Throughout this document, values are a machine-learned model's estimates of what the named functional would produce, not calculations or measurements. Some random noise has been added.

What does estimated r2SCAN give for the dopant segregation energy (best interface site relative to the semiconductor interior, negative if the interface is preferred) of a substitutional C atom at the plane of contact between amorphous Al0.6Ti0.4O1.7 and Si(001) (remark: an idealized interface; a learned potential made the glass)? -1.2 eV.
The table lists the estimated r2SCAN+rVV10 relaxed separation energy per unit area for a layer of Ti(0001) on a substrate of HfC(001) (rock salt structure) with 7.5 Cr atoms per square nanometre sandwiched between them (remark: this method has passed no lab check, and failed one on pairs that react) as about 4.4 J/m2.
The estimated r2SCAN result for the segregation energy (final minus initial energy as the dopant leaves the semiconductor interior for the best interface site) of C occupying one Si site at the interface of Si(110) with an overlayer of PtTe2 (remark: an idealized interface) is 0.2 eV.
The pair stabilization energy (energy saved by combining two neutral defects into a neutral complex) for SiGe (F-43m) with one Pt atom in place of a host Si atom sitting right next to one Li atom in place of a host Ge atom, according to estimated HSE06, is 2.7 eV.
The neutral complex binding energy for SiGe, ordered as zinc blende (the real alloy is random) containing interstitial Ni and a single Cr atom replacing Si as nearest neighbours, according to estimated HSE06, is about 1.91 eV.
The segregation energy (dopant energy at the best interface site minus that inside the semiconductor) for Al substituting for Si at the buried interface of Be-covered Si(110) (remark: an idealized interface), according to estimated r2SCAN, is -0.9 eV.
With exchange and correlation described by estimated HSE06, the interstitial trapping energy (energy before capture minus energy after, neutral charge states throughout) for the vacancy-centred C2V cluster in silicon after capturing the Cl interstitial is about 4.6 eV.
Result for YTe on Si(111) with an interstitial Cr atom at the interface (remark: an idealized interface), estimated r2SCAN level, interface segregation energy: -1.2 eV.
